Machine-learning estimates, not calculations

Mg on Ti's site next to S on O's site in rutile TiO2 (P42/mnm) was studied in ML-HSE06 hybrid DFT, where its binding energy (positive if they attract) (Mg_Ti(-2) + S_O(+2) → Mg_Ti–S_O(0)) equals 0.42 eV.

The Ta$_\text{Be}$-C$_\text{Be}$ complex in bromellite (beryllium monoxide) was studied in surrogate HSE06 hybrid DFT, where its binding energy (positive if they attract) (C_Be(0) + Ta_Be(+1) → C_Be–Ta_Be(+1)) equals 1.46 eV.

Within surrogate HSE06 hybrid DFT, the Li$_\text{Al}$-Be$_\text{Al}$ complex in alpha-aluminum(III) oxide (remark: shallow levels aren't counted) is found to have a transition level above valence band (-1/-2) of 1.83 eV.

Within ML-predicted HSE06 hybrid DFT, the O$_\text{i}$-P$_\text{O}$ complex in bixbyite yttrium sesquioxide (remark: shallow levels aren't counted) is found to have a transition level above valence band (+2/+1) of 2.68 eV.